{"formula": "Lu2BaK7B15O30", "sg": "R32", "xc": "ML-r2SCAN", "ratio of bulk modulus to shear modulus": 2.71}
{"formula": "Rh12Pt2Pd4La9", "sg": "P4mm", "xc": "ML-r2SCAN", "ratio of bulk modulus to shear modulus": 3.28}
{"formula": "AuRu3Sc4", "sg": "P4/mmm", "xc": "ML-r2SCAN", "ratio of bulk modulus to shear modulus": 2.27}
{"formula": "CoNdPO", "sg": "P4/nmm", "xc": "ML-r2SCAN", "ratio of bulk modulus to shear modulus": 1.82}
{"formula": "Zr12Y13N17", "sg": "P-62m", "xc": "ML-r2SCAN", "ratio of bulk modulus to shear modulus": 1.57}
{"formula": "NiZr4Si", "sg": "I422", "xc": "ML-r2SCAN", "ratio of bulk modulus to shear modulus": 3.67}
{"formula": "ZrPtMg2", "sg": "Cmcm", "xc": "ML-r2SCAN", "ratio of bulk modulus to shear modulus": 2.61}
{"formula": "La2Sc3Nb2Ga3", "sg": "Pmm2", "xc": "ML-r2SCAN", "ratio of bulk modulus to shear modulus": 2.17}
{"formula": "CsTaCl6", "sg": "P21/c", "xc": "ML-r²SCAN+rVV10", "ratio of bulk modulus to shear modulus": 1.90}
{"formula": "V4GeC2P", "sg": "P-6m2", "xc": "ML-r2SCAN", "ratio of bulk modulus to shear modulus": 1.73}
{"formula": "Zn8Pd3Y3", "sg": "Immm", "xc": "ML-r2SCAN", "ratio of bulk modulus to shear modulus": 2.87}
{"formula": "Rh3Ni28Al18", "sg": "I4/mmm", "xc": "ML-r2SCAN", "ratio of bulk modulus to shear modulus": 2.25}
{"formula": "LuLiK2F6", "sg": "P21/c", "xc": "ML-r2SCAN", "ratio of bulk modulus to shear modulus": 1.90}
{"formula": "KZr3LaN3", "sg": "Pm-3m", "xc": "ML-r2SCAN", "ratio of bulk modulus to shear modulus": 1.70}
{"formula": "HgMgAg2", "sg": "I41md", "xc": "ML-r2SCAN", "ratio of bulk modulus to shear modulus": 3.62}
{"formula": "AsPtS", "sg": "P213", "xc": "ML-r2SCAN", "ratio of bulk modulus to shear modulus": 2.98}
{"formula": "In2Hf4CP", "sg": "P-3m1", "xc": "ML-r2SCAN", "ratio of bulk modulus to shear modulus": 1.55}
{"formula": "Mg4PdS3", "sg": "Pm", "xc": "ML-r2SCAN", "ratio of bulk modulus to shear modulus": 2.29}
{"formula": "Al3CuBa3Si2", "sg": "P-62m", "xc": "ML-r2SCAN", "ratio of bulk modulus to shear modulus": 1.77}
{"formula": "PtCa2F8", "sg": "C2/m", "xc": "ML-r²SCAN+U", "ratio of bulk modulus to shear modulus": 2.67}
{"formula": "SmRb3As2S8", "sg": "P21", "xc": "ML-r²SCAN+rVV10", "ratio of bulk modulus to shear modulus": 1.81}
{"formula": "Ir2SrO5", "sg": "Pm", "xc": "ML-r2SCAN", "ratio of bulk modulus to shear modulus": 2.21}
{"formula": "CaAl2O4", "sg": "Fd-3m", "xc": "ML-r2SCAN", "ratio of bulk modulus to shear modulus": 3.32}
{"formula": "PtNiLaAs2", "sg": "P4/nmm", "xc": "ML-r2SCAN", "ratio of bulk modulus to shear modulus": 2.46}
{"formula": "Zn3PdIr2", "sg": "P4/mmm", "xc": "ML-r2SCAN", "ratio of bulk modulus to shear modulus": 2.63}
{"formula": "Sn2Ag5Te7", "sg": "C2", "xc": "ML-r²SCAN+rVV10", "ratio of bulk modulus to shear modulus": 4.45}
{"formula": "CdRh2Cu2", "sg": "P4/mbm", "xc": "ML-r2SCAN", "ratio of bulk modulus to shear modulus": 3.01}
{"formula": "VErSr4O8", "sg": "Cmmm", "xc": "ML-r²SCAN+U", "ratio of bulk modulus to shear modulus": 1.85}
{"formula": "Y4CTe2S", "sg": "P2/m", "xc": "ML-r2SCAN", "ratio of bulk modulus to shear modulus": 1.50}
{"formula": "BiNi3", "sg": "P63/mmc", "xc": "ML-r2SCAN", "ratio of bulk modulus to shear modulus": 3.39}
{"formula": "Sn2AuHf", "sg": "Cmcm", "xc": "ML-r2SCAN", "ratio of bulk modulus to shear modulus": 3.57}
{"formula": "CrBe23O24", "sg": "P3m1", "xc": "ML-r²SCAN+U", "ratio of bulk modulus to shear modulus": 1.48}